Values estimated by a neural network for materials that may not exist (not first-principles results):

ML-r2SCAN gives Hf7Mg4In4Cu in P-3m1 a cohesive energy (E_coh) of 4.2 eV atom⁻¹.
ML-r2SCAN predicts that orthorhombic NbAl in Pnma, #62 has a cohesive energy (E_coh) of 5.4 eV atom⁻¹.
ML-r2SCAN gives orthorhombic YSc5Mg2 in Pbam, #55 a cohesive energy (E_coh) of 3.5 eV atom⁻¹.
ML-r2SCAN predicts that Y3Fe2Si7 in Cmmm has a cohesive energy (E_coh) of 5.1 eV atom⁻¹.
ML-r2SCAN+rVV10 gives monoclinic CuNbF8 in P2_1/c, #14 a cohesive energy (E_coh) of 4.5 eV atom⁻¹.
ML-r2SCAN gives TiEr2W in F-43m a cohesive energy (E_coh) of 5.1 eV atom⁻¹.
ML-r2SCAN gives triclinic CsMnZnTe2 in P1, #1 a cohesive energy (E_coh) of 2.8 eV atom⁻¹.
ML-r2SCAN predicts that orthorhombic ZnGa2TaO6 in Cmmm, #65 has a cohesive energy (E_coh) of 5.4 eV atom⁻¹.
ML-r2SCAN predicts that monoclinic Mg4RuO5 in C2/m, #12 has a cohesive energy (E_coh) of 5.2 eV atom⁻¹.
ML-r2SCAN gives triclinic Nd3InSe6 in P-1, #2 a cohesive energy (E_coh) of 4.8 eV atom⁻¹.
ML-r2SCAN gives tetragonal Fe6RhTh in P4/mmm, #123 a cohesive energy (E_coh) of 5.0 eV atom⁻¹.
ML-r2SCAN predicts that tetragonal Co7Al6 in I4/mmm, #139 has a cohesive energy (E_coh) of 4.7 eV atom⁻¹.